Rough figures, taken from calculations and perturbed at random

* C-type Sc2O3, nearest-neighbor pair of a vacant scandium site and nitrogen at an oxygen site: approximate HSE06 charge transition level (+2/+1) below the conduction band minimum 3.3 eV
* zinc-blende InP (space group F-43m), tin in place of one indium atom next to a vacant phosphorus site: approximate HSE06 ε(+2/0) referenced to the valence band edge 0.3 eV
* wurtzite ZnO, complex of substitutional Cu on the Zn sublattice and a S_O substitution: approximate HSE06 (remark: Cu_Zn–S_O can rearrange into a lower defect) transition level above valence band (+2/+1) -0.28 eV
* monoclinic HfO2, complex of a H_i interstitial and an extra, interstitial O atom: approximate HSE06 binding energy (attraction positive) for H_i(+1) + O_i(+1) → H_i–O_i(+2) -0.11 eV
* BeO (space group P63mc), interstitial Ru atom in charge state +1, wurtzite, unpaired electrons: 1: approximate r2SCAN diffusion barrier (within the (0 0 1) plane) 1.64 eV
* monoclinic ZrO2 (space group P21/c), La_Zr-Sr_Zr pair: approximate HSE06 (remark: the host may rearrange around La_Zr–Sr_Zr(0); the host may rearrange around La_Zr–Sr_Zr(-1)) location of ε(0/-1) above the valence band edge 0.72 eV
* rhombohedral LaAlO3, nearest-neighbor pair of silicon in place of one aluminum atom and hafnium substituting for aluminum: approximate HSE06 neutral binding energy -0.11 eV
* CdTe, +1 state of As interstitial, zinc-blende: approximate r2SCAN migration barrier (in all three dimensions) 0.26 eV
* alpha-quartz SiO2 (space group P3221), magnesium substituting for silicon beside an As_Si substitution: approximate HSE06 binding energy for As_Si(+1) + Mg_Si(-1) → As_Si–Mg_Si(0) 1.83 eV
* Hf0.5Zr0.5O2 in hafnia's polar orthorhombic form, with Hf and Zr in alternate (001) planes, nearest-neighbour pair of Ta substituting for Hf and a single Zr vacancy: approximate HSE06 (remark: Ta_Hf–v_Zr can rearrange into a lower defect; v_Zr can rearrange into a lower defect) binding energy (positive if they attract) (Ta_Hf(+1) + v_Zr(-2) → Ta_Hf–v_Zr(-1)) 0.86 eV
* Al2O3 (space group R-3c), Al-site Fe with an adjacent Al vacancy [-3], corundum, unpaired electrons: 5: approximate HSE06 (remark: 1 of the search's elastic bands or relaxations gave no result, which could hide a lower path) diffusion barrier (in all three dimensions) 2.6 eV
* cuprite (Cu2O), 1NN complex of Na occupying one Cu site with a single Cu vacancy: approximate HSE06 binding energy associated with Na_Cu(0) + v_Cu(-1) → Na_Cu–v_Cu(-1) 1.01 eV
* bixbyite In2O3 (space group Ia-3), Ga_In-Mo_In pair: approximate HSE06 binding energy (positive if they attract) (Ga_In(0) + Mo_In(+1) → Ga_In–Mo_In(+1)) -0.33 eV
* wurtzite GaN, Li on Ga's site next to Si on Ga's site: approximate HSE06 charge transition level (+1/0) below the conduction band minimum 3.17 eV
* diamond cubic Si (space group Fd-3m), nearest-neighbour pair of the P-on-Si substitution and the Bi_Si substitutional defect: approximate HSE06 binding energy evaluated at the conduction band's bottom 0.55 eV
* NiSi (space group Pnma), N in interstitial configuration, orthorhombic: approximate r2SCAN migration enthalpy (along [1 0 0]) 1.24 eV
* Si3N4, +1 state of the interstitial Au atom, β-phase: approximate HSE06 migration energy (along [0 0 1]) 0.58 eV
* rutile GeO2, interstitially diffusing P with charge +5: approximate r2SCAN (remark: r2SCAN's barrier changed by +0.40 eV from the smaller supercell to the larger, so it may not be converged in the cell's size) hopping barrier for long-range diffusion (along [0 0 1]) 1.78 eV
* beta-Ga2O3 (space group C2/m), In_Ga substitutional defect adjacent to substitutional F on the O site: approximate HSE06 binding energy in the neutral charge state 0.23 eV
* cubic GaAs, Si on As's site next to a vacancy of Ga: approximate HSE06 (remark: Si_As–v_Ga can rearrange into a lower defect; v_Ga can rearrange into a lower defect) binding energy (positive if they attract) (Si_As(-1) + v_Ga(-2) → Si_As–v_Ga(-3)) 0.3 eV
* cubic BAs (space group F-43m), complex of substitutional As on the B sublattice and Si in place of one B atom: approximate HSE06 transition level above valence band (0/-1) 1.64 eV
* h-BN (space group P63/mmc), single Si atom replacing B with the B-on-N substitution as its nearest neighbour: approximate HSE06 binding energy (positive if they attract) (B_N(-1) + Si_B(+1) → B_N–Si_B(0)) 1.6 eV
* 2H-AlN, substitutional B on the Al sublattice next to substitutional Ge on the Al sublattice: approximate HSE06 binding energy with pair and constituents neutral 0.62 eV
* 4H-SiC, Be_Si-F_i pair: approximate HSE06 (remark: Be_Si–F_i can rearrange into a lower defect) transition level above valence band (0/-1) 0.86 eV